crystal & space group & method & speed of longitudinal sound waves [km s⁻¹] \\
\hline
ThSi2 & Cmce & ML-DFT (r2SCAN) & 4.90 \\
Ni1 O4 W1 & Imma, no. 74 & ML-r2SCAN+U & 5.12 \\
O6 Sr2 W1 Y1 & P21/c, no. 14 & ML-r2SCAN+U & 6.09 \\
Cs1 S2 Y1 & R-3m, no. 166 & ML-r2SCAN+rVV10 & 4.58 \\